crystal, space group, system, theory, migration barrier [eV]
monoclinic V₂Se₃, C2/m, "interstitial Se diffusion, path: the easiest", ML-r²SCAN+rVV10 on a learned potential's paths, 0.30
monoclinic Ca₃Be₃Se₂S₄, P2₁/m, "interstitial S diffusion, path: the easiest", ML-r²SCAN on a learned potential's paths, 0.49
rhombohedral Li₄TaV₃O₁₂, R3, "Li vacancy (v_Li) diffusion, ion charge: 1, path: the easiest", ML-HSE06 on a learned potential's paths, 0.97
Ca10Te4Se3S3, Cmcm, "Ca migration by the vacancy mechanism, charge: 2, path: the easiest", ML-r²SCAN+rVV10 on a learned potential's paths, 1.14